ML estimates for known or invented materials:

We ran ML-DFT-r2SCAN on the crystalline TiVN2/a-HfO2 interface, with 7 interfacial O atoms per nm² (remark: a learned potential made the glass; this method failed a lab check) and found that its EWF is 5.29 eV.